These calculated values have been blurred a little, so none is exact

Calculations on Al incorporated on the Si sublattice adjacent to Al incorporated on the Si sublattice in Si₂N₂O (Cmc2₁) with approximate DFT-HSE06 yield a pair binding energy (energy released on pairing) for Al_Si′ + Al_Si× ⇌ (Al_Si-Al_Si)′ of -0.52 eV.
Calculations on v_Ni-mediated Ti_Ni diffusion in orthorhombic NiSi with approximate DFT-r2SCAN (remark: The lowest form has the vacancy as far from the guest as the definition allows, so they may repel, and be kept together only by the definition) yield a ΔE_m ([0 1 0] direction) of 1.8 eV.
With approximate DFT-HSE06, we obtain for Ti incorporated on the Hf sublattice adjacent to a Hf vacancy defect in zircon-type HfSiO₄ (remark: Ti_Hf–v_Hf(-4) may not be converged) a charge-state transition level (-4/-2) referenced to the VBM of 2.36 eV.
Calculations on C incorporated on the Ga sublattice adjacent to F incorporated on the N sublattice in wurtzite GaN (P6₃mc) with approximate DFT-HSE06 yield a charge-state transition level (+2/+3) referenced to the VBM of 1.61 eV.
Calculations on F incorporated on the O sublattice adjacent to La incorporated on the Al sublattice in α-Al₂O₃ (R3̄c) with approximate DFT-HSE06 yield a charge-state transition level (+1/+2) referenced to the VBM of 0.46 eV.
Calculations on Si incorporated on the Al sublattice adjacent to a H interstitial in zinc-blende AlAs with approximate DFT-HSE06 yield a charge-state transition level (0/+2) referenced to the VBM of 0.76 eV.
With approximate DFT-HSE06, we obtain for In on Hf's site next to Sr on Hf's site in monoclinic HfO2 (P21/c) (remark: the host may rearrange around In_Hf–Sr_Hf(0); the host may rearrange around Sr_Hf(+1)) a pair binding energy (energy released on pairing) for In_Hf′ + Sr_Hf• ⇌ (In_Hf-Sr_Hf)× of 0.41 eV.
Calculations on B incorporated on the Mg sublattice adjacent to Ti incorporated on the Mg sublattice in periclase (MgO) with approximate DFT-HSE06 (remark: B_Mg–Ti_Mg can rearrange into a lower defect) yield a charge-state transition level (+1/+2) referenced to the VBM of 5.44 eV.